| Crystal | Method | Remark | Work of interfacial separation [J m⁻²] |
|---|---|---|---|
| lithium peroxide (10-10) on a Zr3O(10-11) substrate | ML-r²SCAN+rVV10 | this method failed a lab check | 5.3 |
| ScAuSn(110) on an AlGaN2(010) [wurtzite (10-10)] substrate | ML-r²SCAN+rVV10 | this method failed a lab check | 2.0 |
| niobium arsenide (001) on a strontium(0001) substrate | ML-r²SCAN+rVV10 | this method failed a lab check | 2.2 |
| platinum(100) on a Ca3AsN(100) substrate | ML-r²SCAN+rVV10 | this method failed a lab check | 2.5 |
| Sr2ZnN2(001) on a silica(001) [P43212] substrate | ML-r²SCAN+rVV10 | this method failed a lab check | 2.5 |
| cubic carbon(111) on a lead zirconate (001) substrate | ML-r²SCAN+rVV10 | this method failed a lab check | 2.6 |
| silver zinc tin sulfide (001) on a cubic carbon(110) substrate, coincidence cell 2 | ML-r²SCAN+rVV10 | this method failed a lab check | 0.7 |
| SrMg2As2(0001) on an yttrium disilicate (010) substrate | ML-r²SCAN+rVV10 | this method failed a lab check | 1.5 |
| molybdenum diselenide (0001) on a CaCd2Sb2(0001) substrate | ML-r²SCAN+rVV10 | this method failed a lab check | 0.4 |
| molybdenum monoboride (001) on a cubic strontium zirconate (110) substrate | ML-r²SCAN+rVV10 | this method failed a lab check | 1.6 |
| ScPt3(110) on an aluminum nitride (11-20) substrate | ML-r²SCAN+rVV10 | this method failed a lab check | 2.4 |
| chromium(100) on a strontium(0001) substrate, coincidence cell 3 | ML-r²SCAN+rVV10 | this method failed a lab check | 1.4 |
| Si3Ge(112) [diamond structure (110)] on an arsenic telluride (100) substrate | ML-r²SCAN+rVV10 | this method failed a lab check | 0.9 |
| InGaO3(11-20) on a hexagonal molybdenum ditelluride (0001) substrate, coincidence cell 2 | ML-r²SCAN+rVV10 | this method failed a lab check | 0.5 |
| titanium disilicide (010) [Cmcm] on a rhombohedral molybdenum disulfide (0001) substrate | ML-r²SCAN+rVV10 | this method failed a lab check | 1.2 |
| silver cobalt oxide (0001) on a scandium trialuminide (111) substrate | ML-r²SCAN+rVV10 | this method failed a lab check | 2.5 |
| yttrium monosilicide (010) on a Zn3Zr(001) [Pmmn] substrate | ML-r²SCAN+rVV10 | this method failed a lab check | 2.0 |
| magnesium(10-10) on a disilicon dinitride oxide (100) substrate | ML-r²SCAN+rVV10 | this method failed a lab check | 2.9 |
| Pm-3m KMgF3(100) on Fd-3m LuIr2(111) | ML-r²SCAN+rVV10 | this method failed a lab check | 1.5 |
| boron(01-12) on a tetragonal zirconia(001) substrate | ML-r²SCAN+rVV10 | this method failed a lab check | 2.9 |
| LaZn5(0001) on a tungsten diselenide (0001) substrate | ML-r²SCAN+rVV10 | this method failed a lab check | 0.7 |
| RbSmO2(0001) on a copper indium sulfide (110) substrate | ML-r²SCAN+rVV10 | this method failed a lab check | 0.3 |
| VRh3(100) on an iridium trifluoride (01-12) substrate, coincidence cell 2 | ML-r²SCAN+rVV10 | this method failed a lab check | 2.8 |
| VIr3(100) on a bismuth oxybromide (001) substrate | ML-r²SCAN+rVV10 | this method failed a lab check | 0.9 |
| Ti3AlN(110) on an AlGaAs2(001) [zincblende (100)] substrate | ML-r²SCAN+rVV10 | this method failed a lab check | 3.0 |
| calcium iodide (0001) on a bcc tungsten(110) substrate | ML-r²SCAN+rVV10 | this method failed a lab check | 0.5 |
| Im-3m Nb(100) on Fm-3m Cs2PbCl6(100) | ML-r²SCAN+rVV10 | this method failed a lab check | 1.4 |
| titanium disilicide (010) [Cmcm] on a dicalcium germanide (100) substrate | ML-r²SCAN+rVV10 | this method failed a lab check | 1.6 |
| P2/c GdTaO4(010) on R-3m LiRhO2(10-14) | ML-r²SCAN+rVV10 | this method failed a lab check | 1.6 |
| Hf3Al3C5(0001) on a Ca3GeO(110) substrate | ML-r²SCAN+rVV10 | this method failed a lab check | 1.6 |
| Immm Nb3B4(001) on Pm-3n V3Sb(100) | ML-r²SCAN+rVV10 | this method failed a lab check | 4.4 |
| P63/mmc MoTe2(0001) on P-6m2 WN(0001) | ML-r²SCAN+rVV10 | this method failed a lab check | 1.7 |